Surrogate-model predictions

compound  theory  work of separation [J/m²]
P42/mnm CrO2(110) on P6/mmm FeSn(10-10)  ML-r2SCAN+rVV10  1.3